# Surrogate-model predictions for real and hypothetical materials (not simulated directly)

Q: What does an ML model of the study of adsorption in HSE06+D4 (starting from r2SCAN's structures) give for the orthorhombic Pd9Au2Zr2InBa2(010) surface (space group Cmmm)?
A: The E_ads(H) from HSE06+D4 is -0.4 eV.